Learned estimates of DFT results for possibly hypothetical materials (not simulated directly)

Gd3SbO7 (#63), (011)-oriented surface; ML-DFT (r2SCAN); ionization energy 6.04 eV
Ba6As2PN (C2/c); ML-DFT (r2SCAN); K0 30.6 GPa